# A fitted model's guesses for possibly hypothetical materials

Calculations on HfNiTa₁₂W₄ (I4) with ML-r²SCAN yield an interband ε2 (1 eV) of 45.7.